ML estimates:

## V2Pd (Immm)
ML-r2SCAN results
spin polarization at EF: 7 %

## TaMn3Ga2 (P-3m1)
ML-PBEsol results
magnitude of the spin polarisation P at the Fermi energy: 60 %